Machine-learning estimates, not calculations

{"compound": "m-HfO2", "system": "Li–Mn defect pair (Li_i–Mn_i)", "method": "surrogate HSE06", "pairing energy (positive = bound) for neutral defects [eV]": 1.53}